This document contains no calculations or measurements, only machine-learned estimates of what each named method would give. Some random noise has been added.

We consider a single O vacancy directly beside one Cr atom in an interstitial position in ZrSiO4, for which the ML-predicted HSE06 neutral complex binding energy is about 2.93 eV.
For reference, the ML-predicted r2SCAN+rVV10 relaxed work of separation (impurity left on the energetically preferred surface) for a film of Pt(111) on LiNbO3(11-20) (lithium niobate structure) with 13.5 Ti atoms per square nanometre at the interface (remark: this method failed a lab check: a work of adhesion's change between two substrates) is 3.2 J/m².
Note on the Pd(111)/rock salt-type NbN(001) stack with O at 8.3 atoms per nm² between the layers (remark: this method has passed no lab check, and failed one on pairs that react): relaxed separation work (lower of the values for leaving the impurity on the film or on the substrate) with ML-predicted r2SCAN+rVV10 is 1.2 J/m2.
In the case of the Nb_i defect located at the Si(001)/amorphous B0.9Hf0.1O1.55 boundary (remark: an idealized interface; a learned potential made the glass), the segregation energy (best interface site versus semiconductor bulk, negative values favour pile-up) from ML-predicted r2SCAN is about -0.05 eV.
This section concerns Na at an interstitial site trapped by a dopant-vacancy complex of composition PV in germanium, whose sequential binding energy (energy with which the preformed neutral cluster holds one further neutral interstitial) in ML-predicted HSE06 is 1.9 eV.
The pairwise binding energy for Sc on the Ca sublattice directly beside the S_i defect in fluorite CaF2 (remark: all defects neutral), according to ML-predicted HSE06, is 6.6 eV.
The ML-predicted HSE06 binding energy (cost of moving the two defects far apart, all species neutral) for the Zr_Ge substitutional defect directly beside a single Zn interstitial in Ge (Fd-3m) is 2.94 eV.
If you need the interface segregation energy (referenced to the dopant inside the semiconductor, negative if the best interface site attracts it) for the Tl/Si(001) heterointerface hosting the Ru_i defect (remark: an idealized interface), ML-predicted r2SCAN gives about -1.2 eV.
ML-predicted r2SCAN | the Ni_i defect at the interface of NiGe on Si(111) (remark: an idealized interface) | minimum segregation energy (interface minus semiconductor interior, at the most favourable site) | -1.3 eV
For a system consisting of the Fe(110)/fluorite-type SrF2(111) boundary decorated with C impurities at 3.5e14 cm⁻² (remark: not checked against measurements), the ML-predicted r2SCAN impurity-modified work of separation is 0.58 J/m².
For the Hf5Si3/SiGe(110) heterointerface hosting the N interstitial (remark: an idealized interface), the ML-predicted r2SCAN segregation energy (dopant energy at the best interface site minus that inside the semiconductor) is about -2.16 eV.
The ML-predicted r2SCAN segregation energy (energy change on moving the dopant from inside the semiconductor to its most stable interface site) for an interface between Zn and Si(001) containing an interstitial Zn atom (remark: an idealized interface) is -1.91 eV.
Estimated impurity-modified work of separation for RuO2(110) (rutile structure) covered first with 8.9 atoms of O per square nanometre and then with Ir(001) (remark: not checked against measurements) (ML-predicted r2SCAN): 0.7 J/m2.
Note on the W-on-Si substitution next to the F_i defect in SiGe (F-43m): binding energy (energy released when two neutral defects form a neutral pair) with ML-predicted HSE06 is 1.6 eV.
In this work, the relaxed separation energy per unit area for the Ni(111)/Y2SiO5(-111) (X2 oxyorthosilicate structure) junction incorporating Zr at a dose of 7.9e14 cm^-2 (remark: not checked against measurements) at the ML-predicted r2SCAN level is 1.8 J/m2.
The ML-predicted HSE06 number for the interstitial trapping energy (energy before capture minus energy after, neutral charge states throughout) of one O atom in an interstitial position added to the vacancy-centred Ga3V cluster in germanium is about 3.4 eV.
